Estimates, from a fitted model

ML-estimated band gap [eV]
Hf₀.₈Zr₀.₂S₂ 1.8
P₂Sn 0.9
SbBr 1.1
KEr₁.₂Ho₀.₈Na₃S₅ 3.1
Nb₇B₆P₃O₃₄ 3.7
Ga₂Ho₂Na₂S₇ 3.0
Hf₀.₉Sn₀.₁O₂ 5.6
Al2BaO6Sn 4.5
NaSbP₂O₆ 4.0
Cs₀.₆Sb₀.₄ 0.65
Ga₁.₈Cu₀.₀₉S₂.₉₁ 2.7
Cu₀.₆₃₅Ga₀.₆₂Ge₀.₃₇₅Te₀.₅S₁.₅ 1.8
HgK₂S₂ 2.8
Gd₂K₂As₂S₉ 2.4
Pt₀.₂Sn₀.₈SO₄ 3.2
In₁.₈₈Zn₀.₁₂O₃ 3.6
Cd₀.₉₈Mg₀.₀₂Te 1.6
LaPSe₂O₈ 5.6
Y₂S₂O₇ 6.4
Be₁.₃₈Cd₁.₆₂As₂ (P4₂/nmc) 0.9
SrCd2N2 1.0
Li2ZnSi0.91Ge0.09Se4 2.8
Rb2MnH9 3.5
Zn₀.₇Mg₀.₃WO₄ 3.9